Predictions of a model fitted to DFT for possibly hypothetical materials (not simulated directly).

ML-r2SCAN+U and HSE06 run on ZnCr2NiTe2O12 in P-31c finished: high-frequency dielectric constant = 4.99
ML-r²SCAN run on Bi2MoRh2WO12 in Pc, #7 finished: electronic contribution to the dielectric constant from r2SCAN = 9.0
ML-HSE06 run on CsMgTeF in P-42m finished: high-frequency dielectric constant = 3.64
ML-HSE06 run on Ag2GaBSe4 in P-1, #2 finished: high-frequency dielectric constant = 6.95
ML-HSE06 run on ZnTiTeO6 in P-1 finished: high-frequency dielectric constant = 4.22
ML-HSE06 run on Cu2Ga2TeS3 in C2, #5 finished: high-frequency dielectric constant = 7.25
ML-r²SCAN run on Mg6Zr4Ti2Xe3F42 in C2/c finished: electronic contribution to the dielectric constant from r2SCAN = 2.26
ML-HSE06 run on Sr2Cu(FeO3)2 in P21/c, #14 finished: high-frequency dielectric constant = 4.28
ML-r²SCAN run on Y16FeW7O48 in P1 finished: high-frequency dielectric constant = 4.69
ML-r2SCANh run on Fe3AlIr2O9 in P-1 finished: high-frequency dielectric constant = 6.99
ML-HSE06 run on Sc3AlCr8Ga4O24 in R3, #146 finished: high-frequency dielectric constant = 4.43
ML-r²SCAN run on spinel CuIn5S8 finished: electronic contribution to the dielectric constant from r2SCAN = 7.65